# A fitted model's guesses for possibly hypothetical materials (not simulated directly)

ML-r2SCAN+rVV10 run on amorphous Ge60Te40 (remark: a learned potential made the glass) finished: Young's modulus E = 38.2 GPa
ML-r2SCAN+rVV10 run on a-Al₀.₆₇Si₀.₂₇Zr₀.₀₆Ox (remark: a learned potential made the glass) finished: Young's modulus E = 124 GPa